Y on an amorphous ZrO2 substrate by ML-r2SCAN (remark: a learned potential made the glass; this method failed a lab check) => effective work function 3.58 eV
AlTa on an amorphous HfO2 substrate by ML-r2SCAN (remark: a learned potential made the glass; this method failed a lab check) => effective work function 3.58 eV
crystalline Sr3Mg on an amorphous HfSiO4 substrate by ML-r2SCAN (remark: a learned potential made the glass; this method failed a lab check) => effective work function 3.62 eV
crystalline Pt3Tc on an amorphous HfO2 substrate by ML-r2SCAN (remark: a learned potential made the glass; this method failed a lab check) => effective work function 5.02 eV
OsSr on amorphous HfO2 by ML-r2SCAN (remark: a learned potential made the glass; this method failed a lab check) => effective work function 3.30 eV
crystalline PtRe on an amorphous Al2O3 substrate, with 2 interfacial O atoms per nm² by ML-r2SCAN (remark: a learned potential made the glass; this method failed a lab check) => effective work function 5.27 eV
crystalline PdW on an amorphous ZrO2 substrate by ML-r2SCAN (remark: a learned potential made the glass; this method failed a lab check) => effective work function 4.18 eV
crystalline VPt on amorphous HfO2 by ML-r2SCAN (remark: a learned potential made the glass; this method failed a lab check) => effective work function 4.31 eV
Y3W on an amorphous Al2O3 substrate by ML-r2SCAN (remark: a learned potential made the glass; this method failed a lab check) => effective work function 3.38 eV
crystalline Ta3NbC4 on an amorphous ZrO2 substrate by ML-r2SCAN (remark: a learned potential made the glass; this method failed a lab check) => effective work function 3.91 eV
PbTa on amorphous Al2O3 with 7 O/nm² between them by ML-r2SCAN (remark: a learned potential made the glass; this method failed a lab check) => effective work function 4.73 eV
BeMn on amorphous HfO2 with 2 O/nm² between them by ML-r2SCAN (remark: a learned potential made the glass; this method failed a lab check) => effective work function 3.88 eV
Sr3La on an amorphous HfO2 substrate by ML-r2SCAN (remark: a learned potential made the glass; this method failed a lab check) => effective work function 3.23 eV
Ca3Pt on amorphous ZrO2 by ML-r2SCAN (remark: a learned potential made the glass; this method failed a lab check) => effective work function 3.55 eV
Nb3Pt on amorphous ZrO2 by ML-r2SCAN (remark: a learned potential made the glass; this method failed a lab check) => effective work function 3.98 eV
crystalline Ti3Ir on an amorphous HfO2 substrate by ML-r2SCAN (remark: a learned potential made the glass; this method failed a lab check) => effective work function 3.71 eV